Surrogate-model predictions

## zircon (ZrSiO4), complex of Sr on the Zr sublattice and the Ca-on-Si substitution at nearest-neighbour separation
ML-HSE06 results
remark: shallow levels aren't counted
location of ε(-3/-4) above the valence band edge: 2.78 eV

## ceria (CeO2) in Fm-3m, Mo_Ce substitutional defect and a single Ce atom replacing O side by side
ML-estimated HSE06 results
binding energy for all-neutral constituents: 2.47 eV

## 4H-SiC, nearest-neighbour pair of interstitial Ni and the Au_C substitutional defect
surrogate HSE06 results
remark: shallow levels aren't counted
transition level above valence band (+2/+1): 0.27 eV

## GaAs, -3 state of Fe_Ga with a neighbouring V_Ga, zinc-blende
surrogate r2SCAN results
rate-limiting migration barrier: 1.97 eV

## monoclinic HfO2, interstitial C next to interstitial Li
ML-estimated HSE06 results
binding energy of the complex formed via C_i(-3) + Li_i(0) → C_i–Li_i(-3): 1.5 eV

## wurtzite ZnO in P63mc, Ag_Zn substitutional defect and Se occupying one O site on neighbouring sites
ML-estimated HSE06 results
remark: shallow levels aren't counted
transition level above valence band (0/-1): 1.47 eV

## HfZrO4 in Pc, Te_O substitutional defect directly beside an empty O lattice site, an ordered alloy
ML-HSE06 results
binding energy (positive if they attract) (Te_O(+2) + v_O(+2) → Te_O–v_O(+4)): 0.94 eV

## beta-Ga2O3, one Cl atom in an interstitial position with the Li-on-Ga substitution as its nearest neighbour
ML-HSE06 results
remark: shallow levels aren't counted
transition level above valence band (+2/+1): 0.66 eV